{"compound": "Cu3SeS2", "space_group": "P4/mmm, #123", "method": "ML-LDA", "bulk elastic modulus [GPa]": 97}
{"compound": "Ba3NpTi2O9", "space_group": "P-3m1", "method": "ML-r2SCAN", "electronic part of the relative permittivity at the r²SCAN level": 5.83}